TmScS₃ [P1̄, triclinic]; ML-r²SCAN; electron effective mass m* 0.87 m0